Estimated by a model fitted to DFT

Nb3S4(10-10) on a SmRh(100) substrate by estimated r2SCAN+rVV10 → work of interfacial separation 2.45 J/m^2
Ac(100) on an AuSn(10-10) substrate by estimated r2SCAN+rVV10 → work of interfacial separation 2.19 J/m^2
Li2AgSb(100) on a SnO2(110) substrate by estimated r2SCAN+rVV10 → work of interfacial separation 1.59 J/m^2
CoGa(111) on a HfSiS(001) substrate by estimated r2SCAN+rVV10 → work of interfacial separation 1.82 J/m^2
TaB(010) on a PrHg(111) substrate by estimated r2SCAN+rVV10 → work of interfacial separation 3.25 J/m^2
SrZn2As2(10-11) on a tetragonal PbTiO3(100) substrate by estimated r2SCAN+rVV10 → work of interfacial separation 1.12 J/m^2
PdCoO2(01-12) on a BiO2(111) substrate by estimated r2SCAN+rVV10 (remark: this method failed a lab check: work of separation) → work of interfacial separation 1.87 J/m^2
Y2BiO2(101) on a TiAl(001) substrate by estimated r2SCAN+rVV10 → work of interfacial separation 2.54 J/m^2
CuZn(110)–Ti-terminated Ti2SC(0001) interface by estimated r2SCAN+rVV10 (remark: this method has passed no lab check, and failed one on pairs that react) → work of separation (WoS) 3.76 J/m^2
YFeO3(100) on a K3OI(100) substrate by estimated r2SCAN+rVV10 → work of interfacial separation 1.53 J/m^2
cubic CdS(111)A on a CaAgAs(10-10) substrate by estimated r2SCAN+rVV10 → work of interfacial separation 1.26 J/m^2
Ce(001)–RuB2(110) interface by estimated r2SCAN+rVV10 (remark: this method has passed no lab check, and failed one on pairs that react) → work of separation (WoS) 3.96 J/m^2
Nb4O5(100) on a ThTe(110) substrate by estimated r2SCAN+rVV10 → work of interfacial separation 2.71 J/m^2
F-43m BAs(111)A on P-3m1 SrZn2P2(0001) by estimated r2SCAN+rVV10 → work of interfacial separation 0.62 J/m^2
Y(0001)–TaN-terminated ε-TaN-structured TaN(11−21) interface by estimated r2SCAN+rVV10 (remark: this method has passed no lab check, and failed one on pairs that react) → work of separation (WoS) 3.25 J/m^2
ScNbO4(010) on a CuBS2(101) substrate by estimated r2SCAN+rVV10 → work of interfacial separation 0.86 J/m^2
ScAl3(100) on a BaAg5(10-10) substrate by estimated r2SCAN+rVV10 → work of interfacial separation 2.01 J/m^2
LaCu2(0001) on a CaWO4(001) substrate by estimated r2SCAN+rVV10 (remark: this method failed a lab check: work of separation) → work of interfacial separation 1.12 J/m^2
Bi(01-12) on a CaPtO3(001) substrate by estimated r2SCAN+rVV10 (remark: this method failed a lab check: work of separation) → work of interfacial separation 1.12 J/m^2
B(10-11) on a CsS(010) substrate by estimated r2SCAN+rVV10 → work of interfacial separation 1.18 J/m^2
Cs2S3(010) on an AgCuS(010) substrate by estimated r2SCAN+rVV10 → work of interfacial separation 0.34 J/m^2
HfTe3(001) on a Zr5Te4(110) substrate by estimated r2SCAN+rVV10 → work of interfacial separation 0.83 J/m^2
Fe3Al(111) on a ScSi(010) substrate by estimated r2SCAN+rVV10 → work of interfacial separation 2.98 J/m^2
Ti3AlC2(0001) on a TbMg(100) substrate by estimated r2SCAN+rVV10 → work of interfacial separation 2.94 J/m^2